Approximate values from a learned model for materials that may not exist.

ML-r2SCAN+rVV10 run on CaRh6(SO4)4(OH)12 (space group R-3m, No. 166) finished: F_vib including zero-point energy at 298 K = 122 meV atom⁻¹